These calculated values have been blurred a little, so none is exact

HfSiO4 in I41/amd, Ti on Hf's site next to Y on Hf's site | approximate HSE06 hybrid DFT | association energy (Ti_Hf^2- + Y_Hf^- ⇌ (Ti_Hf–Y_Hf)^3-, positive means attraction): -0.96 eV
α-Al2O3, complex of N replacing O and Ga replacing Al | approximate HSE06 hybrid DFT | association energy (Ga_Al^0 + N_O^2+ ⇌ (Ga_Al–N_O)^2+, positive means attraction): 0.31 eV